Estimates for ideal, clean interfaces

Calculations on P-3m1 Ti2O(0001) on Pbca ZnSb(010) with ML-predicted r²SCAN+rVV10 (remark: this method failed a lab check: work of separation) yield an interfacial work of separation of 2.6 J/m2.
With ML-predicted r²SCAN+rVV10, we obtain for P-31c Ti6O(0001) on Pnma GeSe(100) (remark: this method failed a lab check: work of separation) an interfacial work of separation of 3 J/m2.